Q: What does ML-r2SCAN meta-GGA give for Mg2SiBiRu2O12 (space group P-31c, trigonal)?
A: The universal anisotropy index is 0.33.

Task: estimate the ML-r2SCAN meta-GGA result for IrPt3Al4 (space group P4/mmm, tetragonal).
Answer: universal anisotropy index 2.02